# Predictions of a model fitted to DFT for real and hypothetical materials (not calculations)

Crystal, Theory, Remark, Effective work function [eV]
crystalline NbTiN2 on amorphous ZrO2 with 2 O/nm² between them, ML-DFT-r2SCAN, a learned potential made the glass; this method failed a lab check, 4.19
AlIn on amorphous Al2O3, ML-DFT-r2SCAN, a learned potential made the glass; this method failed a lab check, 3.78
Ni3Tc on amorphous ZrO2, ML-DFT-r2SCAN, a learned potential made the glass; this method failed a lab check, 4.39
largely disordered RuTl on a HfO2 substrate, ML-DFT-r2SCAN, a learned potential made the glass; this method failed a lab check, 4.17
IrSi on a HfO2 substrate, ML-DFT-r2SCAN, a learned potential made the glass; this method failed a lab check, 4.08
Al3Mg on a ZrO2 substrate, ML-DFT-r2SCAN, a learned potential made the glass; this method failed a lab check, 3.58
Ir3Mg on an Al2O3 substrate, ML-DFT-r2SCAN, a learned potential made the glass; this method failed a lab check, 3.89
"MoTa on a ZrO2 substrate, with 7 interfacial O atoms per nm²", ML-DFT-r2SCAN, a learned potential made the glass; this method failed a lab check, 4.17
Ta3In on an Al2O3 substrate, ML-DFT-r2SCAN, a learned potential made the glass; this method failed a lab check, 4.02
crystalline W3TaC4 on a ZrO2 substrate, ML-DFT-r2SCAN, a learned potential made the glass; this method failed a lab check, 4.04
"crystalline AlTiN2 on an Al2O3 substrate, with 4.5 interfacial O atoms per nm²", ML-DFT-r2SCAN, a learned potential made the glass; this method failed a lab check, 5.17
Ca3Y on an Al2O3 substrate, ML-DFT-r2SCAN, a learned potential made the glass; this method failed a lab check, 3.28